Surrogate-model predictions for materials that may not exist (not simulated directly):

crystal, space group, system, theory, remark, result
Ca(111)/BaF2(111), -, -, ML-r2SCAN+rVV10, this method failed a lab check, W_sep 0.52 J m⁻²
Ta3B4 on an AlGaN2(0001) substrate, -, -, ML-r²SCAN, -, interface energy 1.14 J m⁻²
Y2AgLi, Fm-3m, -, ML-r²SCAN, -, predicted Eg 0.00 eV
Ag3Ba4Li, Pmm2, (102) facet, ML-r2SCAN+rVV10, -, work function 2.48 eV
Pt6Nb2In5, R-3m, -, ML-r²SCAN, -, predicted Eg 0.00 eV
cubic Ti3InN(100)/tetragonal Ga2Te5(121) stack, -, -, ML-r2SCAN+rVV10 with HSE06 band edges, this method failed a lab check, electron injection barrier 0.66 eV
"AlSb/Al0.625Ga0.375As0.375Sb0.625 interface, (110) orientation, at the in-plane lattice constant of InAs0.0625P0.9375", -, -, ML-HSE06 + SOC, this method failed a lab check, conduction-band offset (Al0.625Ga0.375As0.375Sb0.625 minus AlSb) 0.23 eV
2L-AuBr, -, -, ML-r2SCAN+rVV10, this method failed a lab check, work of separation W_sep 0.255 J m⁻²
tetragonal NbAs(001) on top of rhombohedral NaInSe2(10-14), -, -, ML-r2SCAN+rVV10, this method failed a lab check, W_sep 2.18 J m⁻²
GaBe3Ni4, P4/mmm, -, ML-r2SCAN+rVV10, -, ΔEf -0.44 eV per atom
cubic TiPtGe(110) grown on cubic NaF(100), -, -, ML-r2SCAN+rVV10 with HSE06 band edges, -, valence-band offset (TiPtGe minus NaF) 6.27 eV
Sc5Se5S3, P2_1, (100) facet, ML-r2SCAN+rVV10, -, work function 5.76 eV
monolayer GaTe on AuAl2(111), -, -, ML-r2SCAN+rVV10, -, unrelaxed work of separation W_sep 0.44 J m⁻²
Sc2FeO, R-3m, -, ML-HSE, -, predicted Eg 0.00 eV
C4H5N3S, P2_1/c, "C_H, in the growth that favours it most", ML-r2SCAN with HSE06 band edges, further charges may be stable, E_form (EF at midgap) 1.57 eV
InCu6Ge, Pmm2, (001) facet, ML-r²SCAN, -, work function 4.50 eV
NaCu2VS4, P-42m, (110) surface, ML-r2SCAN+rVV10, -, ionisation energy 4.38 eV
NaAsS2, R-3, -, ML-r2SCAN and r2SCAN+rVV10, -, ε_inf 5.00
53.8SnO2–29.2ZnO–11.1Ga2O3–5.8In2O3 glass (mol%), -, -, ML-r2SCAN+rVV10, a learned potential made the glass, Young's modulus E 119 GPa
ordered Sn0.5Si0.5S, Pmc2_1, -, ML-HSE, -, predicted Eg 0.98 eV
BaCo3Ca2, R-3m, -, ML-r²SCAN, -, ΔEf 0.19 eV per atom
NpBa2O3N, Cm, -, ML-r²SCAN, -, hole effective mass 8.0 m₀
As49Te42Se9 glass, -, -, an ML model of a learned potential, -, dens. 5.15 g/cm³
Fe81Y5N7B7 glass, -, -, ML-r²SCAN, a learned potential made the glass; the modulus is about 15% above a fully relaxed glass's, Young's modulus E 134 GPa